# Machine-learning estimates for real and hypothetical materials (not first-principles results)

Ba₂MgSn₆ [P-3m1, No. 164] | ML-r²SCAN | shear modulus μ 17 GPa
AuLaSn₂ [P4/nmm, No. 129] | ML-GGA-PBEsol | shear modulus μ 32 GPa
AlCu₈ [I4/mmm, No. 139] | ML-r²SCAN | shear modulus μ 53 GPa
H₅IrMg₂ [I4mm, No. 107] | ML-r²SCAN | shear modulus μ 39 GPa
OScZr₃ [Pm-3m, No. 221] | ML-r2SCAN+rVV10 | shear modulus μ 58 GPa
TlInW2O8 [P2/c] | ML-r²SCAN | shear modulus μ 31 GPa
MgAl2CdBN2 [P4/mmm] | ML-r²SCAN | shear modulus μ 75 GPa
EuO₄Pd₃ [Pm-3n, No. 223] | ML-r²SCAN | shear modulus μ 56 GPa
GeNCP [P3m1] | ML-r²SCAN | shear modulus μ 32 GPa
Ta2Ti2Nb2Cu3Ni9 [P4mm] | ML-r²SCAN | shear modulus μ 65 GPa
IrTi₃V₁₂ [Pmmm, No. 47] | ML-r²SCAN | shear modulus μ 50 GPa
C6H8AgN3O2 [P21] | ML-r2SCAN+U | shear modulus μ 7 GPa
NbCo2Ni [R-3m] | ML-r²SCAN | shear modulus μ 108 GPa
CrF₉La₂ [P-3m1, No. 164] | ML-r2SCAN+U | shear modulus μ 29 GPa
C3H9Ta9O2 [P21] | ML-r2SCAN+rVV10 | shear modulus μ 91 GPa
CoCuGe₂Ru₅Zr₃ [F-43m, No. 216] | ML-r²SCAN | shear modulus μ 80 GPa
Ba₂Ga₆InNiSn₄ [Pc, No. 7] | ML-r²SCAN | shear modulus μ 25 GPa
Bi₁₀Mg₇O₂ [R-3m, No. 166] | ML-r²SCAN | shear modulus μ 11 GPa
BCo₆Nb₂ [Fm-3m, No. 225] | ML-r²SCAN | shear modulus μ 113 GPa
Nd5Ir2Bi [I4/mcm] | ML-r²SCAN | shear modulus μ 19 GPa
As₂₄FeSb₇Se₄₈ [P1, No. 1] | ML-r2SCAN+rVV10 | shear modulus μ 11 GPa
strontium manganese pyrophosphate [P2₁/c, No. 14] | ML-r²SCAN | shear modulus μ 38 GPa
Ca8GaRh7F40 [P-1] | ML-r²SCAN | shear modulus μ 28 GPa
Al₂Pd₄Zr₃ [Pm-3, No. 200] | ML-r²SCAN | shear modulus μ 46 GPa
Cl₂LaN₃Si₂ [R32, No. 155] | ML-r2SCAN+rVV10 | shear modulus μ 33 GPa
Ag2BiGaTe2Se2 [P1] | ML-r²SCAN | shear modulus μ 12 GPa
Ga₂HfNi₂Y [P-6m2, No. 187] | ML-r²SCAN | shear modulus μ 56 GPa
BeSiB2N4 [P-1] | ML-r²SCAN | shear modulus μ 218 GPa
AgCaGa₂Zn [I-4m2, No. 119] | ML-r²SCAN | shear modulus μ 26 GPa
CoCu₈Pd₄ [I4/mmm, No. 139] | ML-r²SCAN | shear modulus μ 54 GPa
Al₃CaO₁₆RbSi₅ [P3, No. 143] | ML-r2SCAN+rVV10 | shear modulus μ 34 GPa
Ag₂AlZn [P4/mmm, No. 123] | ML-r²SCAN | shear modulus μ 31 GPa